These calculated values have been blurred a little, so none is exact

Crystal & Space group & Case & Functional & Result \\
\hline
HfO2 & Pca21 & Si at a site normally held by Hf immediately neighbouring the Y-on-Hf substitution & approximate HSE06 & E(0/-1) − E_VBM 1.29 eV \\
θ-Al2O3 & - & Ga occupying one Al site adjacent to a single N atom replacing O & approximate HSE06 & binding energy associated with Ga_Al(0) + N_O(+3) → Ga_Al–N_O(+3) -0.83 eV \\